A fitted model's guesses for possibly hypothetical materials:

ML-DD-RSH-CAM run on Ca3B2O6 (space group R-3c), Li_Ca center (remark: further charges may be stable) finished: transition level above valence band (0/-1) = 2.3 eV
ML-r2SCAN+rVV10 run on amorphous 74.9ZrO2·18.2TiO2·7La2O3 (remark: a learned potential made the glass) finished: formation energy = -3.6 eV/atom